Estimated by a model fitted to DFT

Calculations on the tetragonal VNi3(112)/orthorhombic RuGa2(010) interface with ML-predicted r²SCAN+rVV10 (remark: this method failed a lab check: work of separation) yield a W_sep of 3.89 J/m^2.
With ML-predicted r²SCAN+rVV10, we obtain for the hexagonal WS2(0001)/PbFCl-type LaSF(001) interface a W_sep of 0.29 J/m^2.
Calculations on the rhombohedral LiCoO2(10-14)/rock-salt LiF(100) interface with ML-predicted r²SCAN+rVV10 yield a W_sep of 1.54 J/m^2.
Calculations on I4/mcm TiSb2(110) on Pm-3m LaSn3(100) with ML-predicted r²SCAN+rVV10 yield a W_sep of 1.73 J/m^2.
Calculations on the orthorhombic CoGe2(110)/cubic LaH2(110) interface with ML-predicted r²SCAN+rVV10 yield a W_sep of 2.1 J/m^2.
Calculations on the rhombohedral NaTlO2(10-14)/cubic RbCl(100) interface with ML-predicted r²SCAN+rVV10 yield a W_sep of 0.34 J/m^2.
Calculations on the tetragonal Sr2Nb5O9(001)/cubic PtAl(110) interface with ML-predicted r²SCAN+rVV10 yield a W_sep of 1.96 J/m^2.
With ML-predicted r²SCAN+rVV10, we obtain for the tetragonal TiAlN2(001) [rock salt (100)]/orthorhombic HfSi2(021) interface a W_sep of 2.03 J/m^2.